Values estimated by a neural network for real and hypothetical materials (not calculations):

- B₂O₃(011̄1) covered by Cu₃Au(111): ML-r²SCAN+rVV10 with HSE06 band edges electron barrier 3.39 eV
- Li2In3Si2As (space group Imm2): ML-r2SCAN meta-GGA estimated band gap 0.60 eV